In-W-Sn-Zr-O glass (cation ratio In:W:Sn:Zr = 40:24:22:14); ML-r²SCAN+rVV10 (remark: a learned potential made the glass); ρ 6.60 g/cc
Zr/Ge-doped ZnO glass (8 cation % Zr and 7 cation % Ge); ML-r²SCAN+rVV10 (remark: a learned potential made the glass); ρ 5.45 g/cc
glassy Ni<sub>3</sub>Si; ML-r2SCAN (remark: a learned potential made the glass); ρ 7.85 g/cc
tantalum-tellurium-sulfur glass (10 at.% Ta, 84 at.% Te and 6 at.% S); ML-r²SCAN+rVV10 (remark: a learned potential made the glass); ρ 5.77 g/cc
Si-B-Li-O glass (cation ratio Si:B:Li = 65:28:7); ML-r²SCAN+rVV10 (remark: a learned potential made the glass); ρ 2.13 g/cc
Ti-B-Ge-Si-O glass (cation ratio Ti:B:Ge:Si = 32:28:22:18); ML-r²SCAN+rVV10 (remark: a learned potential made the glass); ρ 2.95 g/cc
amorphous Fe52Ta45P3 oxide; ML-r²SCAN+rVV10 (remark: a learned potential made the glass); ρ 6.56 g/cc
Ta-Si-Hf-O glass (cation ratio Ta:Si:Hf = 56:26:18); ML-r²SCAN+rVV10 (remark: a learned potential made the glass); ρ 6.40 g/cc